Surrogate-model predictions

Crystal	Method	Remark	Ideal work of separation [J m-2]
Co2MnSi(110) [Fm-3m] on a Zr2Si(001) [I4/mcm] substrate	ML-estimated r2SCAN+rVV10	-	3.8
Co2B(110) [I4/mcm] on a Ta2O5(110) [C2/c] substrate	ML-estimated r2SCAN+rVV10	this method failed a lab check: work of separation	1.7